Values estimated by a neural network for known or invented materials.

Calculations on Pt$_3$B in Cmcm, #63 with ML-r2SCAN meta-GGA yield a CIELAB lightness of 80.4.

With ML-r2SCAN meta-GGA, we obtain for Ta$_3$PdCu in I4mm, #107 a B/G ratio of 2.75.